Surrogate-model predictions for materials that may not exist (not first-principles results).

ML-r2SCAN+rVV10 predicts that glassy aluminum strontium silicon oxide (Al$_{0.5}$Sr$_{0.3}$Si$_{0.2}$O$_{1.45}$) (remark: a learned potential made the glass) has a Young's modulus of 80 GPa.
ML-r2SCAN+rVV10 gives amorphous Ti67Sr15Zr10Hf8 oxide (remark: a learned potential made the glass) a density of 4.66 g/cm³.
ML-r2SCAN meta-GGA predicts that AgIrIn2 (space group Cmcm) has a predicted band gap of 0.00 eV.
ML-r2SCAN meta-GGA predicts that Mg as a dilute alloying solute in metallic silver has a heat of solution from its element of -0.55 eV.